PdAl₈ (I4/mmm) | ML-DFT-r2SCAN | bare conduction-electron plasma energy Ep: 8.52 eV
Sb₂Rh₃Ga₅ (Ibam) | ML-DFT-r2SCAN | bare conduction-electron plasma energy Ep: 2.67 eV
CaY₅ (P4/mmm) | ML-DFT-r2SCAN | bare conduction-electron plasma energy Ep: 2.07 eV
Te₂RuZn (P4/mmm) | ML-DFT-r2SCAN | bare conduction-electron plasma energy Ep: 3.13 eV
germanium diphosphide (Cmmm) | ML-DFT-r2SCAN | bare conduction-electron plasma energy Ep: 4.95 eV
Y2FeAl3 (R-3m) | ML-DFT-r2SCAN | bare conduction-electron plasma energy Ep: 3.95 eV
Ti₈RhAg₃ (Cmce) | ML-DFT-r2SCAN | bare conduction-electron plasma energy Ep: 2.84 eV
Y5Al2O2 (Imma) | ML-DFT-r2SCAN | bare conduction-electron plasma energy Ep: 2.06 eV
Ce (P63/mmc) | ML-DFT-r2SCAN | bare conduction-electron plasma energy Ep: 4.27 eV
DyPdCu4 (F-43m) | ML-DFT-r2SCAN | bare conduction-electron plasma energy Ep: 4.48 eV
Ti8C5 (P-4m2) | ML-DFT-r2SCAN | bare conduction-electron plasma energy Ep: 2.33 eV
Co2TaSi (Fm-3m) | ML-DFT-r2SCAN | bare conduction-electron plasma energy Ep: 3.65 eV
Sr₃Al₃Zn₂Si₂Ni₆ (Im3̄m) | ML-DFT-r2SCAN | bare conduction-electron plasma energy Ep: 3.62 eV
La₃Ta₂Al₄ (C2/m) | ML-DFT-r2SCAN | bare conduction-electron plasma energy Ep: 2.39 eV
Gd₂ScBeSi₂ (P2₁) | ML-DFT-r2SCAN | bare conduction-electron plasma energy Ep: 2.14 eV
Zr₅Ru₄Zn (P4/mmm) | ML-DFT-r2SCAN | bare conduction-electron plasma energy Ep: 2.92 eV
Tm2CdGe2 (P4/mbm) | ML-DFT-r2SCAN | bare conduction-electron plasma energy Ep: 3.17 eV
WFe14Al (P4/mmm) | ML-DFT-r2SCAN | bare conduction-electron plasma energy Ep: 3.37 eV
Y₄RuSb (C2/c) | ML-DFT-r2SCAN | bare conduction-electron plasma energy Ep: 1.85 eV
YPd₂Al₂ (P4/nmm) | ML-DFT-r2SCAN | bare conduction-electron plasma energy Ep: 5.02 eV
Mg₂Ni₃Sc₃ (Pmmm) | ML-DFT-r2SCAN | bare conduction-electron plasma energy Ep: 4.10 eV
Pr₉Am₃S₄ (I4̄) | ML-DFT-r2SCAN | bare conduction-electron plasma energy Ep: 1.15 eV
EuPd₂Ni₃ (P6/mmm) | ML-DFT-r2SCAN | bare conduction-electron plasma energy Ep: 4.16 eV
MnPt2Au (P4/mmm) | ML-DFT-r2SCAN | bare conduction-electron plasma energy Ep: 5.64 eV